Provenance: each value below was estimated by a machine-learned model emulating the named method, and none was calculated or measured. Some random noise has been added.

The ML-predicted r²SCAN number for the interfacial dopant segregation energy of interstitial manganese at an interface site in the TiN (rock salt)/Ge (110) stack (remark: an idealized interface) is about -3.2 eV.
Evaluating the relaxed separation work (lower of the values for leaving the impurity on the film or on the substrate) for the Al3Sc (111)/C49-type TiSi2 (111) junction incorporating a sheet density of 1.3e15 hydrogen atoms per cm² (remark: not checked against measurements) with ML-predicted r²SCAN gives 0.97 J m⁻².
[ML-predicted HSE] The neutral binding energy (referenced to the two isolated neutral defects, positive if pairing is favoured) for single-layer MoSe2 with a single scandium adatom sitting right next to sulfur on the Se sublattice is 0.9 eV.
Entry for a single chromium interstitial added to the Se3V cluster in diamond cubic Si (Fd-3m): ML-predicted HSE sequential binding energy (energy with which the preformed neutral cluster holds one further neutral interstitial) = about 1.0 eV.
ML-predicted r²SCAN minimum segregation energy (interface minus semiconductor interior, at the most favourable site) for an interface between WSi2 (MoSi2 type) and Si (001) containing germanium substituting for Si (remark: an idealized interface): -0.11 eV.
Evaluating the separation energy per unit area (after relaxation, impurity kept on the side that minimizes the energy) for the NiAl (110)/LiAlO2 (100) interface after the addition of fluorine at a dose of 1.0e15 cm^-2 (remark: this method failed a lab check: a work of adhesion's change between two substrates) with ML-predicted r²SCAN+rVV10 gives 0.7 J m⁻².
Modelling a single sodium interstitial at the interface between VSi2 and Ge (111) (remark: an idealized interface) with ML-predicted r²SCAN, one finds that the segregation energy (best interface site versus semiconductor bulk, negative values favour pile-up) is -0.4 eV.
In the ML-predicted HSE description of Na on Si's site next to interstitial Sc in zinc-blende SiGe (F-43m, an ordered alloy), the Eb (neutral defects, positive means attraction) is about 2.72 eV.
ML-predicted HSE predicts the binding energy (positive if they attract) (between neutral defects) for Sr on the Si site neighboring Br on the Ge site in zinc-blende Si0.5Ge0.5 (atomically ordered alloy) to be 3.8 eV.
[ML-predicted r²SCAN+rVV10] The relaxed separation energy per unit area for the Sn (100)/Li3PO4 (110) stack with 1.3e15 atoms/cm² of manganese between the layers (remark: this method failed a lab check: a work of adhesion's change between two substrates) is about 0.3 J m⁻².
Turning to Ca on Ga's site next to P on O's site in β-Ga2O3 (C2/m), the ML-predicted HSE binding energy (positive if they attract) (between neutral defects) amounts to about 1.1 eV.
